Predictions of a model fitted to DFT (not simulated directly):

With ML-r2SCAN, we obtain for a V(F) (q = 0) center in orthorhombic FeCoF3 in #63 (F-rich limit) a formation enthalpy of 4.92 eV. With ML-r2SCAN, we obtain for a V(Tl) (q = 0) center in hexagonal PdTl in #194 (Tl-rich limit) a formation enthalpy of 1.66 eV. With ML-r2SCAN+rVV10, we obtain for a neutral Mg vacancy in CaMg2Sb2 in P-3m1 (Mg-rich) a formation enthalpy of 2.67 eV. Calculations on a neutral As vacancy in BeGeAs2 in I-42d (As-rich) with ML-r2SCAN yield a formation enthalpy of 2.77 eV.